Approximate values from a learned model for possibly hypothetical materials (not simulated directly):

Crystal; Space group; Method; Polaron effective mass m_p* (holes) [m0]
hexagonal strontium metaantimonate; P6_3/mcm, hexagonal; ML-r2SCAN meta-GGA; 9.2
tetragonal CdCaS4; P4/nbm, tetragonal; ML-r2SCAN+rVV10 and r2SCAN; 0.68